Calculated results with some random noise added

A complex of a Ti_Hf substitution and a F atom at an interstitial site in monoclinic HfO2 (space group P21/c) was studied in approximate HSE06 (remark: Ti_Hf–F_i can rearrange into a lower defect), where its transition level above valence band (-1/-2) equals 4.07 eV.